ML estimates for possibly hypothetical materials:

We ran ML-r2SCAN + spin-orbit coupling on CaBaSi2O6 in C2/c and found that its valence spin splitting coefficient α is 0.0000 eV Å. When monoclinic K3Rb3Al2Ga2As6 in Pm, monoclinic is calculated with ML-r2SCAN + spin-orbit coupling, the valence spin splitting coefficient α is 0.1033 eV Å. When rhombohedral YLuFe2Bi4O12 in R32, rhombohedral is calculated with ML-r2SCAN + spin-orbit coupling, the valence spin splitting coefficient α is 0.1280 eV Å. We ran ML-r2SCAN + spin-orbit coupling on C2H8BrN in C2/c and found that its valence spin splitting coefficient α is 0.0000 eV Å. When rhombohedral Be5PoTe4 in R3m, rhombohedral is calculated with ML-r2SCAN + spin-orbit coupling, the valence spin splitting coefficient α is 0.1133 eV Å. When rhombohedral CaSn3Br8 in R-3m, rhombohedral is calculated with ML-r2SCAN + spin-orbit coupling, the valence spin splitting coefficient α is 0.0000 eV Å. We ran ML-r2SCAN + spin-orbit coupling on rhombohedral Au12H30Cl3CoN6 in R-3, rhombohedral and found that its valence spin splitting coefficient α is 0.0000 eV Å. When rhombohedral SnGe2Pb3F18 in R-3, rhombohedral is calculated with ML-r2SCAN + spin-orbit coupling, the valence spin splitting coefficient α is 0.0000 eV Å. When rhombohedral Sr3(AsO4)2 (strontium arsenate) in R-3m, rhombohedral is calculated with ML-r2SCAN + spin-orbit coupling, the valence spin splitting coefficient α is 0.0000 eV Å. When monoclinic C6H6CuN2O4 in C2/c, monoclinic is calculated with ML-r2SCAN + spin-orbit coupling, the valence spin splitting coefficient α is 0.0000 eV Å. We ran ML-r2SCAN + spin-orbit coupling on monoclinic CaSnTe2 in C2/c, monoclinic and found that its valence spin splitting coefficient α is 0.0000 eV Å. We ran ML-r2SCAN + spin-orbit coupling on NaSr3PWO9 in R-3c and found that its valence spin splitting coefficient α is 0.0000 eV Å.